Rough figures, taken from calculations and perturbed at random

Crystal & Symmetry & System & Theory & Remark & Result \\
\hline
MgO & Fm-3m & vacancy on the Mg sublattice next to the Li-on-Mg substitution & approximate HSE06 & - & charge transition level (0/-1) below the conduction band minimum 5.36 eV \\
Si2N2O & Cmc21 & nearest-neighbour pair of one B atom in place of a host Si atom and B at a site normally held by Si & approximate HSE06 & the host may rearrange around B_Si–B_Si(0) & energy of the 0/-1 transition below the conduction band bottom 4.94 eV \\
2H-MoS2 & P63/mmc & N occupying one S site and Ti at a site normally held by Mo on neighbouring sites & approximate HSE06 & N_S–Ti_Mo(-3) may not be converged; at or just beyond a band edge in HSE06 & CBM-referenced depth of ε(-2/-3) -0.47 eV \\
α-quartz SiO2 & P3221 & single N atom replacing O as a nearest neighbour of substitutional C on the O site & approximate HSE06 & C_O–N_O(+3) may not be converged; the host may rearrange around C_O–N_O(+3) & +3/+1 level below the conduction band minimum 6.84 eV \\
HfSiO4 & I41/amd & nearest-neighbor pair of a vacant Hf site and F on the O site & approximate HSE06 & F_O–v_Hf(-5) has rearranged away from the named sites; the host may rearrange around F_O–v_Hf(-5); F_O–v_Hf(-5) may not be converged & -3/-5 level below the conduction band minimum 0.39 eV \\
beta-Ga2O3 & - & In atom occupying a Ga site beside a C atom occupying an O site & approximate HSE06 & the host may rearrange around C_O–In_Ga(+2) & +2/0 thermodynamic level below the CBM 2.1 eV \\
hexagonal La2O3 & - & N_O-V_O complex & approximate HSE06 & a level of N_O–v_O may be missing & ε(-2/-3) measured down from the conduction band edge 0.69 eV \\
4H-SiC & P63mc & V_Si-F_i complex & approximate HSE06 & v_Si–F_i can rearrange into a lower defect & -1/-2 transition level relative to the CBM (downward) 1.04 eV \\
alpha-Al2O3 & - & Si_Al substitution beside substitutional Si on the Al sublattice & approximate HSE06 & - & +2/-2 level below the conduction band minimum 1.88 eV \\
α-GaN & - & Be_Ga-V_Ga pair & approximate HSE06 & Be_Ga–v_Ga can rearrange into a lower defect & ε(-1/-2) measured down from the conduction band edge 1.75 eV \\